Estimates, from a fitted model

Columns: ML-estimated Debye temperature [K]; ML-estimated formation enthalpy [eV/atom]; ML-estimated Young's modulus [GPa]
BaCoSn$_5$ 210, -0.35, 69
ZrSiPd 440, -1.04, 240
Nb$_{0.88}$Hf$_{0.12}$ 240, -0.05, 80
Ta$_{0.92}$W$_{0.08}$Se$_2$ 200, -0.87, 72
Ge5Ir3Pr2 280, -0.78, 150
LaAgSb$_{1.3}$Ge$_{0.7}$ 260, -0.70, 90
NbBrTiVZr 300, -0.54, 130
La$_2$B$_5$H$_9$As$_4$O$_{15}$ 350, -1.84, 52
Sr$_2$Cd$_3$As$_2$S$_2$ 240, -1.08, 72
AlNi(CN)$_4$ 260, 0.06, 27
Sr2CuTe0.67W0.33O6 400, -2.27, 150
Re$_7$P$_3$ 400, -0.27, 380
HoRh$_3$B$_2$ 480, -0.73, 290
holmium nickel boride HoNi12B6 490, -0.38, 260
Zr$_2$Pt$_{0.89}$Cu$_{0.11}$ 200, -0.76, 90
AuHoSi (F$\bar{4}$3m) 300, -0.82, 140